Formula, Space group, Case, Method, Remark, Result
"W5Si3 on Si(110), with segregated O", -, -, ML-r²SCAN with HSE06 band edges, this method failed a lab check, electron barrier 0.53 eV
Y3BiO3, "Pa-3, no. 205", -, ML-r2SCAN meta-GGA, -, static dielectric constant 22.8
body-centered cubic V, -, dilute Co impurity, ML-r2SCAN meta-GGA, -, heat of solution from its element -0.39 eV
LuHf6, "P4/nbm, no. 125", -, ML-r2SCAN meta-GGA, -, plasma frequency 2.69 eV
V3Ni7, "C2/m, no. 12", -, ML-r²SCAN+rVV10, -, shear modulus 103 GPa
ThIr5(10-10) (P6/mmm) on top of K2PtS2(001) (Immm), -, -, ML-r²SCAN+rVV10 with HSE06 band edges, this method failed a lab check, electron barrier 0.69 eV
LiYPt2P2, "P-3m1, no. 164", -, ML-r2SCAN meta-GGA, -, resistivity at 300 K 36.8 μΩ cm
TiAu3Zn5, "P63/mcm, no. 193", (11-21) surface plane, ML-DFT (PBEsol), -, work function 4.51 eV
CaSn4B9O21, "Pa-3, no. 205", -, ML-r2SCAN meta-GGA, -, mean electron effective mass 6.9 electron masses
Sn(110) (I41/amd) on a Sc2O2S(0001) (P63/mmc) substrate, -, -, ML-r²SCAN+rVV10, this method failed a lab check, work of separation 0.37 J/m²
CaAl9SnO15(BO3), P63/m, at 300 K, ML-r2SCAN meta-GGA, -, isotopically pure lattice thermal conductivity 6.4 W/(m K)
Rh, "P63/mmc, no. 194", dilute Mo impurity, ML-r2SCAN meta-GGA, -, heat of solution from its element -1.07 eV